Q: What does ML-r2SCAN meta-GGA give for the (001) surface of tetragonal Ti₄Nb₃Al in P4/mmm, #123?
A: The E_vac − EF is 4.07 eV.

Q: What does ML-r2SCAN+rVV10 give for the (001) surface of HfTi2O in Cmmm?
A: The E_vac − EF is 3.88 eV.

Task: estimate the ML-DFT (PBEsol) result for the (213̄0) surface of hexagonal Mn₄Ag₂Ir₁₅Pt₃ in P6₃mc, #186.
Answer: E_vac − EF 5.04 eV

Task: estimate the ML-r2SCAN meta-GGA result for the (010) surface of orthorhombic Sc₃Zn₄In₃Pd₂ in Pmm2, #25.
Answer: E_vac − EF 4.08 eV

Q: What does ML-r2SCAN meta-GGA give for the (112) surface of tetragonal LaIr₂N₂C in I4/mmm, #139?
A: The E_vac − EF is 4.01 eV.

Task: estimate the ML-r2SCAN+rVV10 result for the (110) surface of cubic Y₈Sn₄Se₃S in F4̄3m, #216.
Answer: E_vac − EF 3.67 eV

Q: What does ML-r2SCAN+rVV10 give for the (114) surface of tetragonal Li₂HgY in P4/mmm, #123?
A: The E_vac − EF is 3.18 eV.

Task: estimate the ML-r2SCAN meta-GGA result for the (010) surface of Sc2MnCo2 in Immm.
Answer: E_vac − EF 3.75 eV